Q: What does ML-DFT (r2SCAN) give for Al₁₆Mg₆Rh₇ in Fm3̄m, No. 225?
A: The electron-phonon resistivity at 300 K is 50 μΩ cm.

Q: What does ML-DFT-PBEsol give for Mn6Co2Mo18C9 in I4/mmm?
A: The electron-phonon resistivity at 300 K is 97 μΩ cm.

Q: What does ML-DFT (r2SCAN) give for Ga₃GeLa₃ in P4/mmm, No. 123?
A: The electron-phonon resistivity at 300 K is 124 μΩ cm.

Task: estimate the ML-DFT (r2SCAN) result for Ca₂HfNi₂₀P₁₀Ti₄ in P2/m, No. 10.
Answer: electron-phonon resistivity at 300 K 100 μΩ cm

Task: estimate the ML-DFT (r2SCAN) result for CuNb₂O₅ in Pnma, No. 62.
Answer: electron-phonon resistivity at 300 K 131 μΩ cm

Q: What does ML-DFT (r2SCAN) give for Ge₃Ho₆Ir₂Si in Imm2, No. 44?
A: The electron-phonon resistivity at 300 K is 112 μΩ cm.

Task: estimate the ML-PBEsol + spin-orbit coupling result for BaCoGe₃ in I4mm, No. 107.
Answer: electron-phonon resistivity at 300 K 31.2 μΩ cm

Q: What does ML-DFT (r2SCAN) give for Fe₂GaSc in Fm3̄m, No. 225?
A: The electron-phonon resistivity at 300 K is 46.3 μΩ cm.

Task: estimate the ML-DFT (r2SCAN) result for Ta2Ti2VFe4Au3C3 in P1.
Answer: electron-phonon resistivity at 300 K 60 μΩ cm

Q: What does ML-DFT (r2SCAN) give for Cu₂DyMo₂ in I4/mmm, No. 139?
A: The electron-phonon resistivity at 300 K is 22.7 μΩ cm.

Q: What does ML-DFT (r2SCAN) give for Sb₄TeY₅ in R3̄, No. 148?
A: The electron-phonon resistivity at 300 K is 21.2 μΩ cm.

Task: estimate the ML-DFT (r2SCAN) result for CSe3 in P21/m.
Answer: electron-phonon resistivity at 300 K 64 μΩ cm